Predictions of a model fitted to DFT for possibly hypothetical materials (not simulated directly)

ML-r²SCAN+rVV10 run on Pm-3m KZnF3(110) on P3221 SiO2(10-11), fit 2 (remark: this method failed a lab check) finished: work of separation = 2.3 J/m²
ML-r²SCAN+rVV10 run on hexagonal BaAgSb(0001) covered by tetragonal CuAl₂(110) (remark: this method failed a lab check) finished: work of separation = 0.8 J/m²
ML-r²SCAN+rVV10 run on sodalite-type Ca₄Al₆O₁₃(100) covered by cubic CaS(100) (remark: this method failed a lab check) finished: work of separation = 0.9 J/m²
ML-r²SCAN+rVV10 run on Pm-3m CoAl(100) on Fm-3m LaBi(100) (remark: this method failed a lab check) finished: work of separation = 3.0 J/m²
ML-r²SCAN+rVV10 run on perovskite GdGaO₃(100) covered by hexagonal LaCu₂(0001) (remark: this method failed a lab check) finished: work of separation = 1.9 J/m²
ML-r²SCAN+rVV10 run on rhombohedral Cs₂O(101̄4) covered by hexagonal TaSi₂(0001), coincidence cell 3 (remark: this method failed a lab check) finished: work of separation = 1.3 J/m²
ML-r²SCAN+rVV10 run on trigonal SiO₂(101̄0) covered by orthorhombic YAlO₃(110) (remark: this method failed a lab check) finished: work of separation = 3.4 J/m²
ML-r²SCAN+rVV10 run on orthorhombic MgSiN₂(100) covered by cubic CoSi₂(110) (remark: this method failed a lab check) finished: work of separation = 2.2 J/m²